Machine-learning estimates, not calculations

| Compound | Symmetry | System | Method | Migration barrier [eV] |
|---|---|---|---|---|
| tetragonal zirconia | - | interstitial Pd diffusion, +3 charge state | surrogate HSE06 | 2.27 |
| Al2O3 | C2/m | As migration by the vacancy mechanism, θ-phase, on O's site, paired with a vacancy of O, charge -1 | estimated r2SCAN | 4.11 |
| rutile germanium dioxide | - | interstitial Pd diffusion, +2 charge state | ML-r2SCAN | 1.03 |
| La2O3 | P-3m1 | Ag migration by the interstitial mechanism, hexagonal, charge 0 | surrogate HSE06 | 0.75 |
| platinum | - | Ge–vacancy pair moving on the Pt sublattice | ML-predicted r2SCAN | 0.87 |
| β-gallium oxide | - | Mn–vacancy pair moving on the Ga sublattice, -3 charge state | surrogate r2SCAN | 1.99 |
| aluminum nitride | - | interstitial Ta diffusion, +3 charge state | estimated HSE06 | 1.79 |
| SnO | P4/nmm | Co migration by the interstitial mechanism, tetragonal, charge +1 | surrogate r2SCAN | 0.76 |
| orthorhombic yttrium fluoride | - | interstitial Pd diffusion, +2 charge state | surrogate HSE06 | 1.93 |
| Y2O3 | Ia-3 | P migration by the interstitial mechanism, bixbyite, charge -1 | ML-predicted r2SCAN | 1.31 |
| 4H-silicon carbide | - | Ti–vacancy pair moving on the Si sublattice, -4 charge state | ML-predicted HSE06 | 3.6 |
| fluorite-type calcium fluoride | - | interstitial Ba diffusion, +2 charge state | ML-r2SCAN | 2.46 |
| ZnO | P63mc | In migration by the interstitial mechanism, wurtzite, charge +3 | surrogate r2SCAN | 1.16 |
| anatase titanium dioxide | - | Mn–vacancy pair moving on the Ti sublattice, -3 charge state | ML-predicted HSE06 | 2.47 |
| aluminum arsenide | - | I–vacancy pair moving on the As sublattice, -2 charge state | ML-predicted r2SCAN | 2.96 |
| LaAlO3 | R-3c | Sn migration by the interstitial mechanism, rhombohedral, charge +2 | ML-estimated r2SCAN | 1.57 |